Calculated results with some random noise added

According to approximate HSE06, a pair made of a La dopant on a Hf site and H in an interstitial position in m-hafnia (remark: the host may rearrange around La_Hf–H_i(+2)) has a (+1/+2) defect level above the top of the valence band of 0.3 eV. At the approximate HSE06 level, a pair made of an Al dopant on a Si site and a N vacancy in beta-silicon nitride shows an association energy (energy released on pairing) for (Al_Si-V_N)^-1 from Al_Si^-1 + V_N^0 of 0.7 eV.